Rough figures, taken from calculations and perturbed at random

crystal  space group  case  functional  remark  result
ordered Hf0.5Zr0.5O2  Pc  La_Zr-W_Hf complex, an ordered alloy  approximate HSE06  -  E(2+/1+) - E_VBM 0.51 eV
w-aluminum nitride  -  O_N-V_N complex  approximate HSE06  O_N–v_N(+4) may not be converged  E(4+/2+) - E_VBM 0.35 eV
zinc-blende SiGe  F-43m  vacancy of Ge next to interstitial H, an ordered alloy  approximate HSE06  v_Ge–H_i(+1) can rearrange into a lower defect; v_Ge–H_i(0) can rearrange into a lower defect; at or just beyond a band edge in HSE06  E(1+/0) - E_VBM -0.16 eV
monoclinic zirconium dioxide  P21/c  Cl_O-N_O complex  approximate HSE06  the host may rearrange around Cl_O–N_O(+2)  E(3+/2+) - E_VBM 1.74 eV